Estimated by a model fitted to DFT

## I-42d ZnSnAs2(100) on Pnnm InS(100)
ML-r²SCAN+rVV10 results
work of separation: 0.28 J/m²

## Pm-3m BaMoO3(100) on a P63/mmc CuScO2(11-20) substrate
ML-r²SCAN+rVV10 results
remark: this method failed a lab check: work of separation
work of separation: 1.53 J/m²

## P4/mmm TiAlN2(001) [rock salt (100)] on F-43m InAs(100)
ML-r²SCAN+rVV10 results
remark: this method failed a lab check: work of separation
work of separation: 1.43 J/m²

## CuZn(110) on top of orthorhombic perovskite-structured CaZrO3(001)
ML-r²SCAN+rVV10 results
remark: this method failed a lab check: a work of adhesion's change between two substrates
work of separation: 0.99 J/m²

## P-62m TaN(10-11) on a Pnna GeAsSe(001) substrate
ML-r²SCAN+rVV10 results
remark: this method failed a lab check: work of separation
work of separation: 1.11 J/m²

## Os(0001) on top of C40-structured TaSi2(10−11)
ML-r²SCAN+rVV10 results
remark: this method has passed no lab check, and failed one on pairs that react
work of separation: 4.43 J/m²

## Cmce LaOS(201) on a Fm-3m GeTe(100) substrate
ML-r²SCAN+rVV10 results
work of separation: 0.83 J/m²

## Fddd TiSi2(001) on Im-3m Fe(111)
ML-r²SCAN+rVV10 results
work of separation: 4.28 J/m²

## P63/mmc Cr2AlC(10-10) on P4/nmm BaZrN2(001)
ML-r²SCAN+rVV10 results
remark: this method failed a lab check: work of separation
work of separation: 1.15 J/m²

## Fm-3m Ag(111) on R-3m CsICl2(01-12)
ML-r²SCAN+rVV10 results
remark: this method failed a lab check: work of separation
work of separation: 0.4 J/m²

## Pm-3m Ni3Si(100) on a R-3m NaLuS2(10-14) substrate
ML-r²SCAN+rVV10 results
remark: this method failed a lab check: work of separation
work of separation: 1.86 J/m²

## P63/mmc Ta2GaC(0001) on a P63/mmc K3Bi(10-10) substrate
ML-r²SCAN+rVV10 results
remark: this method failed a lab check: work of separation
work of separation: 1.16 J/m²